Approximate values: calculated results with some random noise added.

For HfGeO4(001) covered by Al3Sc(111), the approximate r2SCAN+rVV10 with HSE06 band edges Ec − EF at the interface is 2.0 eV.
The value we adopt for the approximate r2SCAN+rVV10 with HSE06 band edges Ec − EF at the interface of P-6m2 WN(10-12) on P42/nmc ZrO2(001) (remark: this method failed a lab check: a barrier's change between two metals on one substrate) is about 1.11 eV.
We consider the ScB2/6H-SiC(000-1) metal-semiconductor junction (remark: this method failed its lab check), for which the approximate r2SCAN with HSE06 band edges Ec − EF at the interface is about 1.00 eV.
Based on approximate r2SCAN+rVV10 with HSE06 band edges, the Ec − EF at the interface for Pmmn Ag3Sn(100) on I41/a AgTcO4(101) (remark: this method failed a lab check: a barrier's change between two metals on one substrate) is estimated at 0.2 eV.
The approximate r2SCAN+rVV10 with HSE06 band edges result for the Ec − EF at the interface of BaO-terminated BaSnO3(001) covered by NiAl(110) is about -0.5 eV.
We report the approximate r2SCAN with HSE06 band edges Ec − EF at the interface for the NiSi/Si(111) metal-semiconductor junction, with interfacial La (remark: this method failed its lab check) as about 0.2 eV.
The approximate r2SCAN with HSE06 band edges data give the Ec − EF at the interface for the Hf5Si3/Si(111) metal-semiconductor junction, with interfacial Y (remark: this method failed its lab check) as about 0.5 eV.
If approximate r2SCAN with HSE06 band edges is used for the Zr5Si3/Si(001) metal-semiconductor junction, with interfacial F (remark: this method failed its lab check), the resulting Ec − EF at the interface is 0.3 eV.
Question: For a Fm-3m Pd(111)/R-3c InF3(0001) stack (remark: this method failed a lab check: a barrier's change between two metals on one substrate), what is the Ec − EF at the interface in approximate r2SCAN+rVV10 with HSE06 band edges? Answer: about 1.83 eV.
The approximate r2SCAN with HSE06 band edges functional places the Ec − EF at the interface for the Ta2C/H-terminated diamond(110) metal-semiconductor junction (remark: this method failed its lab check) at 4.5 eV.
The predicted Ec − EF at the interface for the GdSi/β-Ga2O3(001) metal-semiconductor junction (remark: this method failed its lab check; 4f levels left out), using approximate r2SCAN with HSE06 band edges, is -0.7 eV.
If you need the Ec − EF at the interface for the ZrGa2/InGaAs2(001) metal-semiconductor junction (remark: this method failed its lab check), approximate r2SCAN with HSE06 band edges gives -0.19 eV.
Our approximate r2SCAN with HSE06 band edges estimate of the Ec − EF at the interface for the Pd2Si/GaN(10-10) metal-semiconductor junction (remark: this method failed its lab check) is about 1.32 eV.
